Within ML-r²SCAN+rVV10, non-crystalline In–Ge–Se (15 at.% In, 63 at.% Ge and 22 at.% Se) (remark: a learned potential made the glass) is found to have an energy of formation from the elements of -0.04 eV atom⁻¹.
Within an ML model of a dielectric-dependent hybrid with spin–orbit coupling, La0.5Bi0.5ScO3/PbSnO3 on KTaO3(001) (remark: this method failed a lab check) is found to have an E_v(La0.5Bi0.5ScO3) - E_v(PbSnO3) of 0.34 eV.
β-AlGaO3/β-Al0.25In0.5Ga1.25O3 (substrate: β-Al0.25Ga1.75O3(001)) was studied in an ML model of a dielectric-dependent hybrid with spin–orbit coupling (remark: this method failed a lab check), where its E_c(β-Al0.25In0.5Ga1.25O3) - E_c(β-AlGaO3) equals -1.15 eV.
KTaO3/LaInO3 on PbHf0.75Sn0.25O3(001) was studied in an ML model of a dielectric-dependent hybrid with spin–orbit coupling (remark: this method failed a lab check), where its E_v(KTaO3) - E_v(LaInO3) equals 0.04 eV.
Within ML-r2SCAN, amorphous Co85Ca10Cr5 (remark: a learned potential made the glass; the modulus is about 15% above a fully relaxed glass's) is found to have a modulus of elasticity in tension of 109 GPa.
AuCo4Sc [F-43m] was studied in ML-HSE06, where its predicted bandgap energy equals 0.00 eV.
RaScBO3Cl2 [P-62c] was studied in ML-r2SCAN, where its predicted bandgap energy equals 5.03 eV.
ZrHf2YP4(01-15) surface [R-3m] was studied in ML-PBEsol, where its γ_surf equals 1.29 J/m².